Estimates, from a fitted model

For each compound: ML-estimated lattice constant a [Å]; ML-estimated thermal conductivity [W/(cm K)]; ML-estimated Debye temperature Θ_D [K]; ML-estimated atomic volume [Å³/atom]; ML-estimated compression modulus [gigapascals]
F6HfMoTl2 (Fm-3m, No. 225): 8.22, 0.0113, 194, 17.09, 58
Mo4GaY (P6/mmm, No. 191): 6.67, 0.159, 349, 17.49, 176
MnAlAg0.06Cu1.94 (Fm-3m, No. 225): 6.255, 0.53, 349, 13.28, 110
Ru7Yb4P6 (Im-3m, No. 229): 7.68, 0.108, 318, 15.32, 163
Au0.9Ru0.1 (Fm-3m, No. 225): 8.18, 0.352, 157, 16.61, 163
AlMnTaO6 (P42/mnm, No. 136): 4.523, 0.055, 633, 10.07, 217
NaCaCd2F7 (Fd-3m): 8.56, 0.0128, 341, 13.41, 73
AuPO4 (I-4): 6.34, 0.069, 227, 14.14, 25.2